# A fitted model's guesses for known or invented materials

When amorphous SiO2/HfO2 with an oxide layer of 75% Be and 25% Ba is calculated with ML-r²SCAN (remark: a learned potential made the glass; this method failed a lab check; the HfO2 is largely crystalline), the threshold shift is -0.42 V. We ran ML-r²SCAN on an amorphous SiO₂–HfO₂ dielectric stack incorporating a layer of Ta–Hg–O with cation fractions of 75% Ta and 25% Hg (remark: a learned potential made the glass; this method failed a lab check; the HfO2 is largely crystalline) and found that its threshold shift is -0.52 V. We ran ML-r²SCAN on an amorphous SiO₂–HfO₂ dielectric stack incorporating a layer of Sc–Ca–O with cation fractions of 75% Sc and 25% Ca (remark: a learned potential made the glass; this method failed a lab check; the HfO2 is largely crystalline) and found that its threshold shift is -0.33 V. When amorphous SiO2/HfO2 with an oxide layer of 50% Mg and 50% Th is calculated with ML-r²SCAN (remark: a learned potential made the glass; this method failed a lab check; the HfO2 is largely crystalline), the threshold shift is -0.34 V. When amorphous SiO2/HfO2 with an oxide layer of 75% La and 25% Ce is calculated with ML-r²SCAN (remark: a learned potential made the glass; this method failed a lab check; the HfO2 is largely crystalline), the threshold shift is -0.58 V. When an amorphous SiO₂–HfO₂ dielectric stack incorporating a layer of Y–Nd–O with cation fractions of 75% Y and 25% Nd is calculated with ML-r²SCAN (remark: a learned potential made the glass; this method failed a lab check; the HfO2 is largely crystalline), the threshold shift is -0.45 V. When an amorphous SiO₂–HfO₂ dielectric stack incorporating a layer of Ga–Tl–O with cation fractions of 50% Ga and 50% Tl is calculated with ML-r²SCAN (remark: a learned potential made the glass; this method failed a lab check; the HfO2 is largely crystalline), the threshold shift is -0.75 V. When a stack with a mixed oxide of sodium (50%) and lanthanum (50%) between amorphous SiO₂ and amorphous HfO₂ at a coverage of 10.9×10¹⁴ cations/cm² is calculated with ML-r²SCAN (remark: a learned potential made the glass; this method failed a lab check; the HfO2 is largely crystalline), the threshold shift is -1.19 V. We ran ML-r²SCAN on an amorphous SiO₂–HfO₂ dielectric stack incorporating a layer of Al–Hg–O with cation fractions of 75% Al and 25% Hg (remark: a learned potential made the glass; this method failed a lab check; the HfO2 is largely crystalline) and found that its threshold shift is -0.34 V. We ran ML-r²SCAN on an amorphous SiO₂–HfO₂ dielectric stack incorporating a layer of Eu–Ge–O with cation fractions of 50% Eu and 50% Ge (remark: a learned potential made the glass; this method failed a lab check; the HfO2 is largely crystalline) and found that its threshold shift is -0.28 V. We ran ML-r²SCAN on an amorphous SiO₂–HfO₂ dielectric stack incorporating a layer of W–Y–O with cation fractions of 75% W and 25% Y (remark: a learned potential made the glass; this method failed a lab check; the HfO2 is largely crystalline) and found that its threshold shift is -0.22 V. We ran ML-r²SCAN on an amorphous SiO₂–HfO₂ dielectric stack incorporating a layer of Ac–Tm–O with cation fractions of 50% Ac and 50% Tm (remark: a learned potential made the glass; this method failed a lab check; the HfO2 is largely crystalline) and found that its threshold shift is -0.43 V. When amorphous SiO2/HfO2 with an oxide layer of 75% Sr and 25% Li is calculated with ML-r²SCAN (remark: a learned potential made the glass; this method failed a lab check; the HfO2 is largely crystalline), the threshold shift is -1.13 V. When amorphous SiO2/HfO2 with an oxide layer of 50% Cs and 50% Y is calculated with ML-r²SCAN (remark: a learned potential made the glass; this method failed a lab check; the HfO2 is largely crystalline), the threshold shift is -1.21 V. When an amorphous SiO₂–HfO₂ dielectric stack incorporating a layer of Tb–Eu–O with cation fractions of 75% Tb and 25% Eu is calculated with ML-r²SCAN (remark: a learned potential made the glass; this method failed a lab check; the HfO2 is largely crystalline), the threshold shift is -0.42 V. When amorphous SiO2/HfO2 with an oxide layer of 75% B and 25% Al is calculated with ML-r²SCAN (remark: a learned potential made the glass; this method failed a lab check; the HfO2 is largely crystalline), the threshold shift is -0.11 V. We ran ML-r²SCAN on an amorphous SiO₂–HfO₂ dielectric stack incorporating a layer of Ba–Gd–O with cation fractions of 50% Ba and 50% Gd (remark: a learned potential made the glass; this method failed a lab check; the HfO2 is largely crystalline) and found that its threshold shift is -0.97 V. When an amorphous SiO₂–HfO₂ dielectric stack incorporating a layer of Pb–Pr–O with cation fractions of 75% Pb and 25% Pr is calculated with ML-r²SCAN (remark: a learned potential made the glass; this method failed a lab check; the HfO2 is largely crystalline), the threshold shift is -0.84 V. We ran ML-r²SCAN on an amorphous SiO₂–HfO₂ dielectric stack incorporating a layer of In–Sn–O with cation fractions of 75% In and 25% Sn (remark: a learned potential made the glass; this method failed a lab check; the HfO2 is largely crystalline) and found that its threshold shift is -0.13 V. When an amorphous SiO₂–HfO₂ dielectric stack incorporating a layer of Ca–Pm–O with cation fractions of 75% Ca and 25% Pm is calculated with ML-r²SCAN (remark: a learned potential made the glass; this method failed a lab check; the HfO2 is largely crystalline), the threshold shift is -0.81 V. When an amorphous SiO₂–HfO₂ dielectric stack incorporating a layer of Mg–Ta–O with cation fractions of 75% Mg and 25% Ta is calculated with ML-r²SCAN (remark: a learned potential made the glass; this method failed a lab check; the HfO2 is largely crystalline), the threshold shift is -0.26 V. When the amorphous SiO₂/HfO₂ interface with 3.6×10¹⁴ mercury atoms per cm² added as an oxide layer is calculated with ML-r²SCAN (remark: a learned potential made the glass; this method failed a lab check; the HfO2 is largely crystalline), the threshold shift is -0.66 V. We ran ML-r²SCAN on an amorphous SiO₂–HfO₂ dielectric stack incorporating a layer of Ge–Tl–O with cation fractions of 50% Ge and 50% Tl (remark: a learned potential made the glass; this method failed a lab check; the HfO2 is largely crystalline) and found that its threshold shift is -0.81 V. When amorphous SiO2/HfO2 with an oxide layer of 75% Nb and 25% B is calculated with ML-r²SCAN (remark: a learned potential made the glass; this method failed a lab check; the HfO2 is largely crystalline), the threshold shift is -0.22 V. When amorphous SiO2/HfO2 with an oxide layer of 75% Ca and 25% Ac is calculated with ML-r²SCAN (remark: a learned potential made the glass; this method failed a lab check; the HfO2 is largely crystalline), the threshold shift is -0.83 V. When amorphous SiO2/HfO2 with an oxide layer of 50% Eu and 50% Th is calculated with ML-r²SCAN (remark: a learned potential made the glass; this method failed a lab check; the HfO2 is largely crystalline), the threshold shift is -0.41 V. When an amorphous SiO₂–HfO₂ dielectric stack incorporating a layer of Po–Ca–O with cation fractions of 75% Po and 25% Ca is calculated with ML-r²SCAN (remark: a learned potential made the glass; this method failed a lab check; the HfO2 is largely crystalline), the threshold shift is -0.87 V. We ran ML-r²SCAN on an amorphous SiO₂–HfO₂ dielectric stack incorporating a layer of In–Ta–O with cation fractions of 50% In and 50% Ta (remark: a learned potential made the glass; this method failed a lab check; the HfO2 is largely crystalline) and found that its threshold shift is -0.12 V. We ran ML-r²SCAN on an amorphous SiO₂–HfO₂ dielectric stack incorporating a layer of Li–Sr–O with cation fractions of 75% Li and 25% Sr (remark: a learned potential made the glass; this method failed a lab check; the HfO2 is largely crystalline) and found that its threshold shift is -0.96 V. We ran ML-r²SCAN on amorphous SiO2/HfO2 with an oxide layer of 75% La and 25% Na (remark: a learned potential made the glass; this method failed a lab check; the HfO2 is largely crystalline) and found that its threshold shift is -0.97 V. We ran ML-r²SCAN on an amorphous SiO₂–HfO₂ dielectric stack incorporating a layer of Tc–B–O with cation fractions of 75% Tc and 25% B (remark: a learned potential made the glass; this method failed a lab check; the HfO2 is largely crystalline) and found that its threshold shift is -0.22 V. When amorphous SiO2/HfO2 with an oxide layer of 75% Sr and 25% Zr is calculated with ML-r²SCAN (remark: a learned potential made the glass; this method failed a lab check; the HfO2 is largely crystalline), the threshold shift is -0.95 V.